Estimates from a network trained on simulations for real and hypothetical materials:

[ML-DFT (r2SCAN)] Sr2Ta2O7 (C2/m): optical polarizability = 18.8 Å³ per formula unit